Surrogate-model predictions

polar orthorhombic HfO2, interstitial Ni next to one Li atom in an interstitial position
functional: estimated HSE06
complex binding energy, Li_i(+1) + Ni_i(-1) → Li_i–Ni_i(0): 0.47 eV

wurtzite GaN, nearest-neighbour pair of the Si_N substitutional defect and the Be_Ga substitutional defect
functional: ML-estimated HSE06
binding energy (positive if they attract) (between neutral defects): 2.11 eV

4H-SiC, P on the C site next to a Pt_C substitution
functional: ML-estimated HSE06
remark: shallow levels aren't counted
E(+2/+1) − E_VBM: 1.13 eV

ZrSiO4 (space group I41/amd), Lu on Zr's site next to Ni on Zr's site
functional: estimated HSE06
remark: shallow levels aren't counted
transition level above valence band (+1/0): 0.19 eV

bixbyite Sc2O3, substitutional nitrogen on the oxygen sublattice paired with a Sn_Sc substitution
functional: ML-estimated HSE06
remark: shallow levels aren't counted
transition level above valence band (0/-2): 4.83 eV

hafnon, HfSiO4, Sr interstitial, q = +2
functional: surrogate HSE06
migration barrier: 0.44 eV

monoclinic Ga2O3, 1NN complex of one Ti atom in place of a host Ga atom with Sr substituting for Ga
functional: ML-HSE06
remark: shallow levels aren't counted
(0/-1) level measured from the valence band maximum: 4.17 eV

Hf0.5Zr0.5O2 in hafnia's polar orthorhombic form, with Hf and Zr in alternate (001) planes, nearest-neighbour configuration of the La-on-Zr substitution and the P-on-O substitution
functional: ML-HSE06
remark: shallow levels aren't counted
E(+4/+2) − E_VBM: 2.22 eV

C (space group Fd-3m), nearest-neighbor pair of O in place of one C atom and Bi on the C site
functional: ML-estimated HSE06
remark: shallow levels aren't counted
transition level above valence band (-1/-2): 5.01 eV

monoclinic ZrO2 (space group P21/c), complex of a Cu_Zr substitution and Cu replacing a Zr atom
functional: ML-predicted HSE06
complex binding energy for total charge +1: 1.21 eV

TiO2, P on interstitial sites in the -1 charge state, anatase
functional: ML-estimated r2SCAN
migration barrier: 1.18 eV

hexagonal GeO2, nearest-neighbor pair of Na substituting for Ge and Mg substituting for Ge
functional: estimated HSE06
binding energy (positive if they attract) (Mg_Ge(0) + Na_Ge(-1) → Mg_Ge–Na_Ge(-1)): 2.73 eV

h-BN (space group P63/mmc), F on N's site next to N on B's site
functional: ML-estimated HSE06
binding energy (attraction positive) for F_N(-1) + N_B(-1) → F_N–N_B(-2): 3.79 eV

germanium, F interstitial next to interstitial Cu
functional: ML-predicted HSE06
binding energy in the neutral charge state: 1.21 eV

zinc-blende SiGe (space group F-43m), Be interstitial beside Hf substituting for Si, an ordered alloy
functional: ML-predicted HSE06
binding energy for all-neutral constituents: 0.37 eV

2H-WSe2 (space group P63/mmc), Na at a W site next to a vacancy on the Se site
functional: ML-estimated HSE06
energy gain upon Na_W(+1) + v_Se(0) → Na_W–v_Se(+1): 1.63 eV